Surrogate-model predictions

When a film of Pbcn dimolybdenum carbide (111) on P2/c indium tantalate (111̄) is calculated with ML-r2SCAN+rVV10 (remark: this method failed a lab check: work of separation), the separation work is 2.6 J m-2.
We ran ML-r2SCAN+rVV10 on a film of Pm3̄m NdCd(110) on Fm3̄m platinum(110) and found that its separation work is 4.6 J m-2.
We ran ML-r2SCAN+rVV10 on a film of Pm3̄m Cu₃Au(111) on R3̄m HgIn(112̄0) and found that its separation work is 1.8 J m-2.
We ran ML-r2SCAN+rVV10 on a film of P4/mmm PdHg(101) on F4̄3m boron nitride (110) (remark: this method failed a lab check: work of separation) and found that its separation work is 0.7 J m-2.
When a film of Pm3̄m NdCd(110) on P3₁21 germanium dioxide (101̄0) is calculated with ML-r2SCAN+rVV10 (remark: this method failed a lab check: work of separation), the separation work is 3.2 J m-2.
When a CuZn(110)/V-terminated SrVO₃(001) stack is calculated with ML-r2SCAN+rVV10 (remark: this method has passed no lab check, and failed one on pairs that react), the ideal work of separation (W_sep) is 1.1 J m-2.
We ran ML-r2SCAN+rVV10 on Fddd TiGe2(001) on P4/mmm CuAu(110) and found that its separation work is 2.4 J m-2.
We ran ML-r2SCAN+rVV10 on a film of Pnma YCuS₂(001) on R3̄c Al₆Ge₅(112̄0) and found that its separation work is 0.8 J m-2.
When Fm-3m Al(100) on Fd-3m LaPt2(100) is calculated with ML-r2SCAN+rVV10, the separation work is 3.3 J m-2.
We ran ML-r2SCAN+rVV10 on a film of P4₁32 Mo₃Al₂C(110) on I4/mcm pentatungsten trisilicide (110) and found that its separation work is 4.6 J m-2.
We ran ML-r2SCAN+rVV10 on a film of Fm3̄m neodymium monoselenide (100) on P3̄m1 barium magnesium niobate (011̄1) (remark: this method failed a lab check: work of separation) and found that its separation work is 2.1 J m-2.
When a film of Cmcm nickel monoboride (110) on F4̄3m cadmium telluride (110) is calculated with ML-r2SCAN+rVV10 (remark: this method failed a lab check: work of separation), the separation work is 1.2 J m-2.
We ran ML-r2SCAN+rVV10 on a film of I4₁md niobium phosphide (001) on Fm3̄m hafnium carbide (100) and found that its separation work is 5.1 J m-2.
We ran ML-r2SCAN+rVV10 on a film of Fm3̄m diiridium phosphide (100) on P3̄m1 Co₂AlSi₂(011̄1) and found that its separation work is 5.4 J m-2.
We ran ML-r2SCAN+rVV10 on a film of R3̄m boron subphosphide (101̄1) on P1̄ magnesium pyrovanadate (001) and found that its separation work is 2.1 J m-2.
When a film of I4/mcm Mo₅Ge₃(110) on P2/c zinc tungstate (010) is calculated with ML-r2SCAN+rVV10 (remark: this method failed a lab check: work of separation), the separation work is 1.2 J m-2.
We ran ML-r2SCAN+rVV10 on a film of Pnma molybdenum digermanide (101) on F4̄3m cadmium sulfide (110) (remark: this method failed a lab check: work of separation) and found that its separation work is 1.2 J m-2.
We ran ML-r2SCAN+rVV10 on a film of Fm3̄m gold(110) on Fmmm Cs₂P₃(001) (remark: this method failed a lab check: work of separation) and found that its separation work is 0.5 J m-2.
We ran ML-r2SCAN+rVV10 on a film of Fm3̄m sodium telluride (111) on F4̄3m gallium nitride (110) and found that its separation work is 0.9 J m-2.
When a film of P4/mmm platinum manganese (101) on Fm3̄m barium selenide (100) is calculated with ML-r2SCAN+rVV10 (remark: this method failed a lab check: work of separation), the separation work is 1.1 J m-2.
We ran ML-r2SCAN+rVV10 on P6/mmm TiB2(10-12) on F-43m LuNiSb(100) (remark: this method failed a lab check: work of separation) and found that its separation work is 3.1 J m-2.
When Fm-3m Pd(100) on R-3m Ca2PI(10-14) is calculated with ML-r2SCAN+rVV10 (remark: this method failed a lab check: work of separation), the separation work is 2 J m-2.
We ran ML-r2SCAN+rVV10 on a film of Cmcm CaTi₂O₄(010) on I4₁/amd calcium chromate (110) (remark: this method failed a lab check: work of separation) and found that its separation work is 2.5 J m-2.
We ran ML-r2SCAN+rVV10 on a film of I4̄ zinc thiogallate (100) on R3̄m boron suboxide (011̄2) and found that its separation work is 1.7 J m-2.
When a film of C2/m arsenic telluride (201) on P4₂/mnm tin dioxide (100) is calculated with ML-r2SCAN+rVV10, the separation work is 0.3 J m-2.
When Pm-3m PbTiO3(100) on F-43m GaSb(100) is calculated with ML-r2SCAN+rVV10, the separation work is 1 J m-2.
We ran ML-r2SCAN+rVV10 on P63/mmc Zn(0001) on P4132 Nb3Al2C(100) and found that its separation work is 2.8 J m-2.
When a molybdenum(110)/SnO2-terminated barium stannate (001) stack is calculated with ML-r2SCAN+rVV10 (remark: this method failed a lab check: a work of adhesion's change between two substrates), the ideal work of separation (W_sep) is 2.5 J m-2.
We ran ML-r2SCAN+rVV10 on a film of I4̄3d Cu₁₅Si₄(100) on P4₂/mnm RuIn₃(001) (remark: this method failed a lab check: work of separation) and found that its separation work is 2.3 J m-2.
We ran ML-r2SCAN+rVV10 on a Cu₃Au(111)/tungsten disilicide (001) stack (remark: this method has passed no lab check, and failed one on pairs that react) and found that its ideal work of separation (W_sep) is 3 J m-2.
When a film of Fm3̄m lanthanum phosphide (100) on P2₁3 RuGe(100) is calculated with ML-r2SCAN+rVV10, the separation work is 1.8 J m-2.
We ran ML-r2SCAN+rVV10 on a barium(110)/β-silicon nitride-structured silicon nitride (0001) stack (remark: this method failed its lab check) and found that its ideal work of separation (W_sep) is 2.1 J m-2.